In place of calculations or measurements, all entries below give a machine-learned model's estimate of what the named method would yield. Some random noise has been added.

Question: For chlorine incorporated on the carbon sublattice paired with a palladium interstitial defect in 4H-CSi, what is the binding energy of the complex (neutral defects, positive = bound) in surrogate HSE06? Answer: about 2.4 eV.
Using surrogate r2SCAN, we find that the dopant segregation energy for the Ru_i defect at the SiGe(110) face beneath a layer of Au (fcc) (remark: an idealized interface) is -1.4 eV.
The value we adopt for the surrogate r2SCAN segregation energy per dopant atom of the TaSn₂ (relaxed from COD 1527604)/Si(100) heterointerface hosting C substituting for Si (remark: an idealized interface) is about -0.3 eV.
For one P atom in place of a host Si atom at the interface that Si(100) forms with alpha-FeSi₂ (tetragonal) (remark: an idealized interface), the segregation energy at the surrogate r2SCAN level of theory is -0.7 eV.
The table lists the surrogate HSE06 sequential binding energy (energy with which the preformed neutral cluster holds one further neutral interstitial) for diamond cubic silicon containing Ta at an interstitial site attached to a monovacancy with two Bi substituted in its first shell as 2.2 eV.
If surrogate r2SCAN is used for Be substituting for Si at the ZrAg/Si(100) interface (remark: an idealized interface), the resulting segregation energy (final minus initial energy as the dopant leaves the semiconductor interior for the best interface site) is -1.9 eV.
Density functional theory with surrogate r2SCAN puts the relaxed separation energy per unit area for a film of CoAl(110) on TaN(112̄0) (ε-TaN structure) with Cl at 3.8 atoms per nm² at the interface (remark: not checked against measurements) at 0.1 J m-2.
With the surrogate r2SCAN functional, the impurity-modified work of separation for Co(0001)/In₂O₃(011̄2) (corundum structure) with B impurities at 1.3e15 cm⁻² between film and substrate (remark: not checked against measurements) works out to 2.34 J m-2.
